# A fitted model's guesses for known or invented materials

| Formula | Space group | Theory | Ordinary refractive index at 589 nm |
|---|---|---|---|
| BeGa4As4S | #160 | ML-r2SCAN shifted to the HSE06 gap | 3.43 |
| Pb6(BP4O16)(PO4) | P-4 | ML-r2SCAN shifted to the HSE06 gap | 1.93 |
| Ba2GeTe2F2 | P-4m2 | ML-r2SCAN+rVV10 shifted to the HSE06 gap | 3.40 |
| Li4AgCl5 | #156 | ML-r2SCAN shifted to the HSE06 gap | 1.65 |
| AgBiOSe | #129 | ML-r2SCAN shifted to the HSE06 gap with spin–orbit coupling | 4.05 |
| Cs4NaLiTa2Se8 | #121 | ML-r2SCAN+rVV10 shifted to the HSE06 gap | 2.25 |
| BaClF5 | #140 | ML-r2SCAN shifted to the HSE06 gap | 1.60 |
| CsRbEu2Bi2 | #99 | ML-r2SCAN+rVV10 shifted to the HSE06 gap | 2.58 |
| La2NbO5 | #87 | ML-r2SCAN shifted to the HSE06 gap | 2.26 |
| BePPdClF8 | #160 | ML-r2SCAN shifted to the HSE06 gap | 1.62 |
| Ge2TiO6 | #162 | ML-r2SCAN+U shifted to the HSE06 gap | 2.24 |
| RbNa2LiO2 | #107 | ML-r2SCAN shifted to the HSE06 gap | 1.73 |
| GaNb3(PO4)6 | #146 | ML-r2SCAN+U shifted to the HSE06 gap | 1.82 |
| Na3ZnH5 | #140 | ML-r2SCAN shifted to the HSE06 gap | 1.79 |
| CeCoH2I4 | #187 | ML-r2SCAN+rVV10 shifted to the HSE06 gap | 2.13 |
| NiSi(BO3)2 | R-3 | ML-r2SCAN shifted to the HSE06 gap | 1.80 |
| Al2SnO5 | I41/amd | ML-r2SCAN+U shifted to the HSE06 gap | 1.76 |
| Rb2CaGeO4 | #82 | ML-r2SCAN shifted to the HSE06 gap | 1.68 |
| Tl3Y3CeSe8 | #166 | ML-r2SCAN+rVV10 shifted to the HSE06 gap | 3.00 |
| NaKB2Cl8 | #148 | ML-r2SCAN shifted to the HSE06 gap with spin–orbit coupling | 1.68 |
| ScAlGeO | #166 | ML-r2SCAN shifted to the HSE06 gap | 4.32 |
| RbYTe4 | #125 | ML-r2SCAN+rVV10 shifted to the HSE06 gap | 4.51 |
| CaLa2SnO6 | #148 | ML-r2SCAN shifted to the HSE06 gap | 2.02 |
| CsFrEu2Bi2 | #99 | ML-r2SCAN+rVV10 shifted to the HSE06 gap | 2.59 |